However they are worded, all statements below give machine-learned estimates of the named method's results, not calculations or measurements. Some random noise has been added.

Next is Ti-terminated TiB<sub>2</sub> (0001) (aluminium diboride type) covered first with a sheet density of 7.2e14 Mg atoms per cm² and then with Au (111) (remark: this method has passed no lab check, and failed one on pairs that react), where ML-predicted r²SCAN+rVV10 puts the work of separation (relaxed separated slabs minus the joined interface, per unit area, with the impurity on its preferred side) at 3.3 J/m².
The ML-predicted r²SCAN+rVV10 value of the interfacial work of separation for a layer of Au (111) on a substrate of Ti-terminated TiB<sub>2</sub> (0001) (aluminium diboride type) with an amount of Mn equivalent to 3/4 ML sandwiched between them (remark: this method has passed no lab check, and failed one on pairs that react) is 3.7 J/m².
With the ML-predicted r2SCAN functional, the work of separation (relaxed separated slabs minus the joined interface, per unit area, with the impurity on its preferred side) for YB<sub>2</sub> (10-11) (aluminium diboride type) covered first with P at 13.7 atoms per nm² and then with RuAl (110) (remark: not checked against measurements) works out to about 2.5 J/m².
For the CuZn (110)/Sr<sub>2</sub>TiO<sub>4</sub> (001) (K2NiF4 type) interface after the addition of O impurities at 5.5e14 cm⁻² (remark: this method failed a lab check: a work of adhesion's change between two substrates), the relaxed work of separation (impurity left on the energetically preferred surface) expected from ML-predicted r²SCAN+rVV10 is 0.8 J/m².
At the ML-predicted r2SCAN level, the work of separation (relaxed separated slabs minus the joined interface, per unit area, with the impurity on its preferred side) for the Cu (111)/Ti-terminated Ti<sub>5</sub>Si<sub>3</sub> (10-11) (Mn5Si3 type) stack with Mn at 0.14 monolayer coverage between the layers (remark: not checked against measurements) is 2.80 J/m².
For the film-substrate work of separation (including relaxation, with the impurity remaining on the surface where it is more stable) for Pb (001) on WO<sub>2</sub> (111) (tugarinovite type) with B at an areal density of 1.8 nm^-2 between them (remark: not checked against measurements), the ML-predicted r2SCAN value is about 0.37 J/m².
The ML-predicted r²SCAN+rVV10 film-substrate work of separation (including relaxation, with the impurity remaining on the surface where it is more stable) for B-terminated NbB<sub>2</sub> (0001) (aluminium diboride type) coated with Be (0001), with H at a dose of 1.4e15 cm^-2 at the boundary (remark: this method has passed no lab check, and failed one on pairs that react) is 0.70 J/m².
ML-predicted r²SCAN+rVV10 predicts the work of separation (relaxed separated slabs minus the joined interface, per unit area, with the impurity on its preferred side) for RuO<sub>2</sub> (110) (rutile type) coated with In (101), with O impurities at 4.1e14 cm⁻² at the boundary (remark: this method has passed no lab check, and failed one on pairs that react) to be 2.13 J/m².
With exchange and correlation described by ML-predicted r2SCAN, the work of separation (relaxed, with the impurity staying on whichever surface gives the lower energy) for Au (111) bonded to YOF (0001) (rhombohedral oxyfluoride type) with 4.0 B atoms per square nanometre in between (remark: not checked against measurements) is 0.35 J/m².
